Estimates, from a fitted model

Each compound, then its ML-estimated fundamental gap [eV]
BaAgB3O6: 3.28
scandium niobium tantalum oxide ScNb0.6Ta0.4O4: 4.62
K2Ga8Se13: 2.66
AgIn2Sb0.9P0.1Te2: 0.57
cadmium mercury tin sulfide CdHgSnS4: 2.11
VN0.2O1.8: 0.65
LiYTe3.6Mo0.4O10: 3.41
CrBr2.9Cl0.1: 1.56
rubidium cesium bromide Rb0.95Cs0.05Br: 6.99
La6Hf4Sn9S2N22: 1.99
Na2Zn2Se1.8S1.2: 2.86
Si3Sb4O12: 4.69
strontium lutetium telluride SrLu4Te7: 1.29
AgGa0.25In0.75Te2: 1.05
tin yttrium oxide Sn0.99Y0.01O2: 3.88
NaCu2TeS6: 1.68
Pnma HgBiS2Cl: 1.92
P21 Ba2As0.2Bi1.8Se5: 0.98
Na0.05K0.95InSnS4: 2.46
Rb2.91K0.09Bi intermetallic: 0.41
Ba3La2TeO9: 4.09
Sb1.95Cr0.05Te3: 0.27
GeS0.6Se0.4: 1.39
Ba2Cd0.198B2Zn0.002S5.2: 3.40
lithium cesium chloride Li0.9Cs0.1Cl: 8.80
Nd2Sn2SbS2Br9: 2.20
CsMg3Zn13Ga5Te24: 1.86
SrTe3Bi4S2I4: 0.71
Cs1.94K0.06AgBiCl6: 2.73
Ni3S4O10Cl2: 3.53
SrHf0.42Te0.58O3: 3.59
zinc magnesium antimonide Zn0.92Mg0.08Sb: 0.67